Properties predicted by machine learning for materials that may not exist:

We ran ML-r²SCAN on a single In ↔ Sc site swap in Sc3In11 (#71) (charge: 0) and found that its ΔE for site exchange of a nearby atom pair is 0.97 eV.